Machine-learning estimates, not calculations

When Imm2 Cu2SnTe3(010) on Pm-3m YMg(110) is calculated with ML-r2SCAN+rVV10, the ideal work of separation is 1.58 J/m2.

When a Sr2B2O5(001)/NaMgF3(010) junction is calculated with ML-r2SCAN+rVV10, the ideal work of separation is 0.94 J/m2.